Estimates, from a fitted model

Columns: ML-estimated bulk modulus [GPa]; ML-estimated enthalpy of formation ΔH_f [eV/atom]; ML-estimated highest optical phonon frequency [cm⁻¹]
Rb0.25Na0.75C8 = 90 0.02 1580
Re2O = 340 -0.51 446
EuCu2Te2 = 47 -0.8 169
MnAsIr = 140 -0.36 280
CoB3 = 250 -0.19 963
Bi1.52Tl0.48Te3 = 36 -0.20 140
Er2Si = 72 -0.72 262
AlNi2C = 170 -0.25 634
MnPd2Au = 150 -0.35 197
NaCrMo2O8 = 50 -2.1 942
RbSrVO4 = 49 -2.8 896
Ce3MnAl24Co8 = 110 -0.45 409
ReIn5Fe2O14 = 180 -1.8 778
Ba2CaGe2O7 = 80 -2.8 833
TeAg0.25Tl0.75 = 30 -0.21 146
Fe2S = 110 -0.32 393
NaMnO4 (sodium manganate(VII)) = 24 -1.4 932
cubic MnMo2C [Fm-3m] = 240 -0.12 596
trigonal K2H6PdO6 [P-3] = 34 -1.2 2577
Ca2YTaO6 = 150 -3.5 784
CaSeCl6O25 = 17 -0.38 1271
orthorhombic CoSF [Pmmn] = 66 -1.3 537
IrB (iridium monoboride) = 280 -0.23 591
hexagonal Re0.49Ru0.51 [P6_3/mmc] = 340 -0.14 188
O7Br5 = 15 -0.06 770
FePdO2 = 180 -1.1 685
W0.92Te0.08O3 = 90 -2.1 1038
Mo0.67V0.33 = 240 -0.07 316
YCo4P12 = 150 -0.57 484
K2Zr6O13 = 140 -3.5 811
Li2Ti2Ge3O9 = 90 -2.4 808
Gd7O3 = 76 -2.0 279